silver zinc gallium sulfide (Ag₂ZnGa₂S₅) in Cm, Cr_Ga
functional: ML-r2SCAN with HSE06 band edges
remark: further charges may be stable
(0/1-) thermodynamic transition level above the valence band edge: 1.17 eV

Ti3NbC4 in R-3m, (0001) surface
functional: ML-BEEF-vdW, on RPBE's structures
energy of adsorption Ead of nitrogen at the BEEF-vdW level: -1.17 eV

niobium carbide (Nb₄C₅) in I4/m, (1 3 0) surface plane
functional: ML-DFT (r2SCAN)
work function: 4.23 eV

amorphous Nb36Te38Si26
functional: ML-DFT (r2SCAN)
remark: a learned potential made the glass
static relative permittivity: 17.5

Sn4OSe3 in Pmn21, (100) surface, from the bulk band edges
functional: ML-DFT (r2SCAN)
VBM depth below vacuum: 4.60 eV

Lu2NiRhO6 in P21/c, neutral O vacancy, O-rich
functional: ML-DFT (r2SCAN)
formation energy E_f: 3.46 eV

amorphous SiO2/HfO2 with an oxide layer of 75% Pa and 25% Mg
functional: ML-DFT (r2SCAN)
remark: a learned potential made the glass; this method failed a lab check; the HfO2 is largely crystalline
ΔVT: -0.195 V

non-crystalline B-Al-P-O (cation ratio B:Al:P = 42:32:26)
functional: ML-r2SCAN+rVV10
remark: a learned potential made the glass
Young's modulus of elasticity: 54 GPa